All results below come from a machine-learned surrogate that estimates what the named method would give; none is a calculation or measurement. Some random noise has been added.

Next is the vacancy-dopant cluster ZnSnV in diamond-cubic Ge (Fd-3m), where ML-estimated HSE puts the total complex binding energy (summed formation energies of the neutral constituents minus that of the neutral cluster) at about 1.6 eV.
When an interface holding sulfur at a coverage of 0.56 ML between RuAl(110) and YB2(10-11) (aluminium diboride structure) (remark: this method has passed no lab check, and failed one on pairs that react) is treated with ML-estimated r2SCAN+rVV10, the relaxed work of adhesion is 2.0 J m⁻².
In ML-estimated r²SCAN, the best-site segregation energy (interface minus semiconductor interior) associated with chromium at an interstitial site at an interface site in the Mg/Si(111) stack (remark: an idealized interface) is -1.0 eV.
Going by ML-estimated HSE, the pairing energy for neutral defects (isolated defects minus complex) for Mg on Sc's site next to interstitial Ta in cubic Sc2O3 (Ia-3) should be about 4.8 eV.
For In(101) in contact with SrO(001) (rock salt structure) across an interface containing an amount of aluminum equivalent to 0.38 ML (remark: this method failed a lab check: a work of adhesion's change between two substrates), the relaxed separation work expected from ML-estimated r2SCAN+rVV10 is 1.15 J m⁻².
The predicted complex binding energy for neutral defects (positive means attraction) for the carbon–nitrogen complex (C$_{\mathrm{i}}$–N$_{\mathrm{Se}}$) in 2H-tungsten diselenide (P6$_{3}$/mmc), using ML-estimated HSE, is 1.68 eV.
With the ML-estimated r2SCAN+rVV10 functional, the relaxed work of separation for an interface holding oxygen at 9.8 atoms per nm² between Sn(100) and PtSi(111) (MnP structure) (remark: this method has passed no lab check, and failed one on pairs that react) works out to 0.85 J m⁻².
For the best-site segregation energy (interface minus semiconductor interior) for the Re/SiGe(110) interface with an extra manganese atom between lattice sites (remark: an idealized interface), the ML-estimated r²SCAN value is about -2.4 eV.
With the ML-estimated HSE functional, the association energy (positive if bound) for neutral pair from neutral constituents for Sb replacing Se adjacent to Re replacing W in 2H-WSe2 works out to 0.71 eV.
In the ML-estimated r²SCAN description of an interface between ReSi and Si(111) containing a single tellurium atom replacing Si (remark: an idealized interface), the best-site segregation energy (interface minus semiconductor interior) is -1.32 eV.
The entry for nitrogen at a site normally held by Ge where ZrSi2 meets Ge(100) (remark: an idealized interface) records the ML-estimated r²SCAN segregation energy (final minus initial energy as the dopant leaves the semiconductor interior for the best interface site) as -3.7 eV.
The ML-estimated HSE functional places the pair binding energy (isolated defects minus complex) for neutral pair from neutral constituents for Pt on Ge's site next to interstitial Nb in diamond-cubic Ge (Fd-3m) at about 1.6 eV.
The ML-estimated r²SCAN value of the interfacial segregation energy (energy at the preferred interface site, taking the semiconductor interior as zero) for the Rh2Ge/SiGe(100) heterointerface hosting an extra zirconium atom between lattice sites (remark: an idealized interface) is -2.27 eV.
With ML-estimated r2SCAN+rVV10, the relaxed separation energy per unit area for ScPO4(100) (zircon structure) covered first with an amount of chlorine equivalent to 0.92 ML and then with In(101) (remark: this method failed a lab check: a work of adhesion's change between two substrates) is about 0.26 J m⁻².
Modelling the vacancy-dopant cluster MgP2V in diamond-cubic germanium (remark: all defects neutral) with ML-estimated HSE, one finds that the cumulative binding energy is 4.7 eV.
For LaAlO3(11-20) (rhombohedral perovskite structure) covered first with an amount of phosphorus equivalent to 2.17 ML and then with K(110) (remark: not checked against measurements), the ML-estimated r²SCAN relaxed work of separation (cost per unit area of detaching the film, with the impurity on the more favourable face) is 0.1 J m⁻².
As for interstitial chlorine at the plane of contact between LaPb3 (relaxed from COD 1538830) and Ge(100) (remark: an idealized interface), the minimum segregation energy (interface minus semiconductor interior, at the most favourable site) with ML-estimated r²SCAN comes out at -3.9 eV.
